Machine-learning estimates for real and hypothetical materials:

[ML-r2SCAN+rVV10 with HSE06 band edges] HfSe2 monolayer on a Nb2CS2 electrode (remark: this method failed a lab check): Ec − EF at the interface = 0.88 eV
[ML-r2SCAN+rVV10 with HSE06 band edges] monolayer PtSe2 on NiAl(110) (remark: this method failed a lab check): Ec − EF at the interface = 1.02 eV
[ML-r2SCAN+rVV10 with HSE06 band edges] monolayer Bi2Se3 on Mg(0001) (remark: this method failed a lab check): Ec − EF at the interface = -0.87 eV
[ML-r2SCAN+rVV10 with HSE06 band edges] GaS monolayer on an Os(10-10) electrode (remark: this method failed a lab check): Ec − EF at the interface = 0.90 eV
[ML-r2SCAN+rVV10 with HSE06 band edges] MoSSe monolayer (Se side down) on a Cu3Au(111) electrode (remark: this method failed a lab check): Ec − EF at the interface = 0.76 eV
[ML-r2SCAN+rVV10 with HSE06 band edges] SnO monolayer on a NbN(100) electrode (remark: this method failed a lab check): Ec − EF at the interface = 1.36 eV
[ML-r2SCAN+rVV10 with HSE06 band edges] GeS monolayer on a Sb(01-12) electrode (remark: this method failed a lab check): Ec − EF at the interface = 1.14 eV
[ML-r2SCAN+rVV10 with HSE06 band edges] MoSSe monolayer (S side down) on a Pb(110) electrode (remark: this method failed a lab check): Ec − EF at the interface = 0.22 eV
[ML-r2SCAN+rVV10 with HSE06 band edges] ZrNCl monolayer on an In(001) electrode (remark: this method failed a lab check): Ec − EF at the interface = 0.18 eV
[ML-r2SCAN+rVV10 with HSE06 band edges] SnO monolayer on an IrTe2 electrode (remark: this method failed a lab check): Ec − EF at the interface = 2.26 eV
[ML-r2SCAN+rVV10 with HSE06 band edges] HfSe2 monolayer on a TiTe2 electrode (remark: this method failed a lab check): Ec − EF at the interface = 0.31 eV
[ML-r2SCAN+rVV10 with HSE06 band edges] ZrS3 monolayer on a Cu(110) electrode (remark: this method failed a lab check): Ec − EF at the interface = 0.22 eV
[ML-r2SCAN+rVV10 with HSE06 band edges] ZrS2 monolayer on an Ir(100) electrode (remark: this method failed a lab check): Ec − EF at the interface = 0.75 eV
[ML-r2SCAN+rVV10 with HSE06 band edges] GeSe monolayer on a HfN(100) electrode (remark: this method failed a lab check): Ec − EF at the interface = 0.42 eV
[ML-r2SCAN+rVV10 with HSE06 band edges] WSSe monolayer (S side down) on a Pd(100) electrode (remark: this method failed a lab check): Ec − EF at the interface = 0.91 eV
[ML-r2SCAN+rVV10 with HSE06 band edges] InSe monolayer on a Pb(111) electrode (remark: this method failed a lab check): Ec − EF at the interface = 0.09 eV
[ML-r2SCAN+rVV10 with HSE06 band edges] GeS monolayer on an Al(110) electrode (remark: this method failed a lab check): Ec − EF at the interface = 0.88 eV
[ML-r2SCAN+rVV10 with HSE06 band edges] MoSe2 monolayer on a VSe2 electrode (remark: this method failed a lab check): Ec − EF at the interface = 1.28 eV
[ML-r2SCAN+rVV10 with HSE06 band edges] PtS2 monolayer on a Zn(10-10) electrode (remark: this method failed a lab check): Ec − EF at the interface = 0.78 eV
[ML-r2SCAN+rVV10 with HSE06 band edges] PbI2 monolayer on a HfTe2 electrode (remark: this method failed a lab check): Ec − EF at the interface = 0.64 eV
[ML-r2SCAN+rVV10 with HSE06 band edges] SnS2 monolayer on a Ti2CCl2 electrode (remark: this method failed a lab check): Ec − EF at the interface = 0.25 eV
[ML-r2SCAN+rVV10 with HSE06 band edges] PtSe2 monolayer on a RhTe2 electrode (remark: this method failed a lab check): Ec − EF at the interface = 0.83 eV
[ML-r2SCAN+rVV10 with HSE06 band edges] ZrS3 monolayer on a Ti(10-11) electrode (remark: this method failed a lab check): Ec − EF at the interface = -0.04 eV
[ML-r2SCAN+rVV10 with HSE06 band edges] monolayer BiOCl on Y(10-10) (remark: this method failed a lab check): Ec − EF at the interface = 0.42 eV